Estimated by a model fitted to DFT

Task: estimate the ML-estimated HSE06 hybrid DFT result for the Si_O–F_O center in α-tin(II) oxide.
Answer: binding energy (positive if they attract) (between neutral defects) 0.26 eV

Q: What does estimated HSE06 hybrid DFT give for Ag on Si's site next to Ag on Si's site in diamond cubic Si (space group Fd-3m)?
A: The binding energy (positive if they attract) (Ag_Si(-1) + Ag_Si(-1) → Ag_Si–Ag_Si(-2)) is 1.55 eV.

Task: estimate the surrogate r2SCAN meta-GGA result for diffusion of the Lu_Y-V_Y complex in bixbyite yttrium sesquioxide (q=-3).
Answer: migration barrier 2.95 eV

Q: What does ML-r2SCAN meta-GGA give for diffusion of interstitial Ag in diamond-cubic carbon (q=0)?
A: The migration barrier is 1.92 eV.